Estimates for ideal, clean interfaces

| formula | functional | work of separation W_sep [J m-2] |
|---|---|---|
| Fm-3m Rb2Te(111) on P-3m1 Ba5Nb4O15(0001) | ML-r²SCAN+rVV10 | 0.79 |